Machine-learning estimates, not calculations

1. 4H-SiC (space group P63mc), In on Si's site next to Ti on C's site: estimated HSE binding energy E_b (In(Si)¹⁻ + Ti(C)¹⁺ → (In(Si)-Ti(C))⁰, energy cost of separating the pair) 1.02 eV
2. alpha-quartz silicon(IV) oxide, (Ga(Si)–Ca(Si)) defect complex: ML-HSE binding energy E_b (neutral pair from neutral constituents, energy cost of separating the pair) 1.98 eV
3. GaN (gallium mononitride), (Nb(Ga)–Be(Ga)) defect complex: surrogate HSE binding energy E_b (Be(Ga)¹⁻ + Nb(Ga)²⁺ → (Be(Ga)-Nb(Ga))¹⁺, energy cost of separating the pair) 1.11 eV
4. ZnSe (zinc monoselenide), (Co(i)–F(Se)) defect complex: ML-predicted HSE binding energy E_b (neutral pair from neutral constituents, energy cost of separating the pair) 1.4 eV
5. Si (elemental silicon), (Be(i)–Pd(Si)) defect complex: surrogate HSE binding energy E_b (Pd(Si)⁰ + Be(i)²⁺ → (Pd(Si)-Be(i))²⁺, energy cost of separating the pair) 0.7 eV
6. monoclinic zirconium(IV) oxide, (Si(O)–Mo(Zr)) defect complex: estimated HSE binding energy E_b (Mo(Zr)¹⁺ + Si(O)¹⁺ → (Mo(Zr)-Si(O))²⁺, energy cost of separating the pair) 1.38 eV
7. 2H-WS2 (space group P63/mmc), Zn on W's site next to interstitial N: ML-predicted HSE binding energy E_b (neutral pair from neutral constituents, energy cost of separating the pair) 1.55 eV
8. 2H-MoS2 (space group P63/mmc), Sc on Mo's site next to interstitial S: ML-estimated HSE binding energy E_b (Sc(Mo)¹⁻ + S(i)⁰ → (Sc(Mo)-S(i))¹⁻, energy cost of separating the pair) 1.12 eV